Estimates, from a fitted model

# ML-estimated melting temperature [K]; ML-estimated bulk modulus [GPa]; ML-estimated thermal conductivity [W m⁻¹ K⁻¹]
Co3Bi2SeS, 1033 77 1.15
Ag3MoP6Se18F8, 595 16.1 0.83
Al11Rh2, 1269 111 21.2
Pd4Ga5, 1085 133 33.9
Cs2SrP2Br14, 586 10.5 0.404
ordered Na0.5Li0.5Cl, 869 28.0 3.14
As5Cu6, 860 89 14.7
IS, 350 9.1 1.42
HgGe2, 539 49.5 15.7
RbAs2, 939 16.7 0.89
SbPd2, 1223 132 14.8
ordered NdTe0.5Se1.5, 1680 67 8.4
Pt5As2, 1282 207 5.1
NiBaC2, 1478 58 4.51
ZnTa2O8, 1403 108 2.60
CeK3I6 (No. 225), 875 11.9 0.64
CaH8Yb2, 1043 45.0 4.01
SnTl2P2S6 (No. 147), 818 20.8 0.61
GdB2, 2340 148 30.3
Er2S7Si2, 1470 54 1.73
W2Mn (No. 191), 2399 285 16.5
Cr0.03Nb0.97, 2520 176 36.6
TeCl2, 481 14.9 1.22
NbH5 (No. 62), 470 41.9 15.8